Machine-learning estimates, not calculations

We ran ML-estimated HSE06 on the Y monovacancy directly beside substitutional As on the O site in cubic Y2O3 (remark: shallow levels aren't counted) and found that its transition level above valence band (+2/0) is 2.44 eV.

We ran ML-estimated HSE06 on a complex of Ag in place of one C atom and substitutional Ti on the Si sublattice in 4H-SiC (remark: shallow levels aren't counted) and found that its transition level above valence band (-2/-3) is 2.79 eV.

We ran ML-estimated HSE06 on a complex of Ca occupying one Al site and Ba occupying one Al site at nearest-neighbour separation in α-Al2O3 (R-3c) (remark: shallow levels aren't counted) and found that its ε(+2/+1) − E_V is 0.57 eV.

We ran surrogate HSE06 on a complex of an As atom occupying a Mo site and interstitial Ni in 2H-MoS2 (remark: shallow levels aren't counted) and found that its 0/-1 level, VBM-referenced is 1.18 eV.

When the O_Te substitutional defect directly beside In substituting for Cd in cubic CdTe is calculated with ML-HSE06 (remark: shallow levels aren't counted), the +1/-1 thermodynamic level (from VBM) is 1.49 eV.

We ran estimated HSE06 on a complex of Hf occupying one In site and the Sc_In substitutional defect at nearest-neighbour separation in bixbyite In2O3 (remark: shallow levels aren't counted) and found that its position of the +2/+1 level above the VBM is 0.09 eV.

We ran surrogate HSE06 on Sn at a C site beside Si in place of one C atom in diamond (remark: shallow levels aren't counted) and found that its ε(+1/0) above the valence band maximum is 1.18 eV.

When S on O's site next to Si on La's site in A-La2O3 is calculated with ML-estimated HSE06 (remark: shallow levels aren't counted), the transition level for +3/+1 relative to the VBM is 1.97 eV.

When Fe on Ti's site next to Zn on Ti's site in tetragonal SrTiO3 (I4/mcm) is calculated with surrogate HSE06 (remark: shallow levels aren't counted), the thermodynamic charge transition level (-3/-4) from the valence band is 3.26 eV.

When the first-neighbour pair formed by the B-on-Ga substitution and an interstitial Fe atom in wurtzite GaN (P63mc) is calculated with surrogate HSE06 (remark: shallow levels aren't counted), the +3/+2 charge-state transition energy above the VBM is 0.2 eV.

We ran ML-predicted HSE06 on P occupying one Si site with the Te_N substitutional defect as its nearest neighbour in β-Si3N4 (remark: shallow levels aren't counted) and found that its position of the -2/-4 level above the VBM is 5.6 eV.

When a Fe_i interstitial paired with a H_i interstitial in m-ZrO2 is calculated with ML-estimated HSE06 (remark: shallow levels aren't counted), the energy of the +1/0 transition above the valence band top is 3.85 eV.